| Formula | Method | Remark | Result |
|---|---|---|---|
| C2/m BiSe2(10-1) on Pnma SrGd2O4(001) | ML-r2SCAN+rVV10 with HSE06 band edges | 4f levels left out | VBO (BiSe2 relative to SrGd2O4) 1.64 eV |
| film of trigonal BeF2(10-11) on tetragonal CuInS2(110) | ML-r2SCAN+rVV10 with HSE06 band edges | - | VBO (BeF2 relative to CuInS2) -6.25 eV |